Surrogate-model predictions

surrogate HSE06 predicts that the V_Hf-O_i complex in monoclinic HfO2 has a complex binding energy for total charge -2 of 2.07 eV.